ML estimates for real and hypothetical materials.

With ML-GGA-PBEsol, we obtain for SnGeOs [No. 35] a predicted VBM–CBM gap of 0.0 eV.